Ga on Ti's site in TiO2 in P3121 was studied in ML-HSE (remark: further charges may be stable), where its transition level above valence band (0/-1) equals 1.2 eV.
MgCu11Si6Se18O3 in R3 was studied in ML-r²SCAN, where its bulk modulus equals 61 GPa.